Estimates for ideal, clean interfaces

Within surrogate r²SCAN+rVV10, Pm-3m Cu3Au(100) on I41/amd Sn(100) is found to have a work of separation of 2.22 J/m².

Fm-3m TiN(100) on I-42d MgGeP2(001) was studied in surrogate r²SCAN+rVV10 (remark: this method failed a lab check: work of separation), where its work of separation equals 1.13 J/m².